Estimates, from a fitted model

Columns: ML-estimated melting temperature [K]; ML-estimated maximum zone-centre phonon frequency [cm^-1]; ML-estimated elastic modulus [GPa]
Cs2GeI6: 693, 196, 14
Ho3Ga5Se12 [Ia-3d]: 1308, 275, 68
As2Nd8S15: 1576, 363, 80
LiCSN: 554, 2142, 19
Li2SiBi: 933, 424, 62
LiMn0.63Fe1.37O4: 1426, 663, 160
RbNb2 [Fd-3m]: 1198, 251, 43
Ba2P0.36Sb1.64S5: 1163, 477, 40
ZrSnTeSe2: 1280, 232, 46
BaLiFeF6: 1013, 607, 60
Ba0.9Sr0.1F2: 1507, 295, 66
CI3: 358, 823, 14
Bi6Rh: 618, 153, 35
Li2BaSiS4 [Pmn21]: 1437, 559, 56
K3LaCl6: 939, 247, 21
DyCo0.4Ni1.6Si2: 1841, 427, 190
Zn1.4Mn1.6O4: 1666, 669, 170
dinickel germanide: 1310, 288, 130
Re0.2Pt0.8: 1990, 179, 330
In0.9Al0.1As: 1175, 321, 73
Au2IBr7: 444, 250, 16
BaSm2SnO6: 2331, 678, 170
Sn2MoSe2O6: 961, 871, 51
Cs3TmCl6: 1115, 264, 20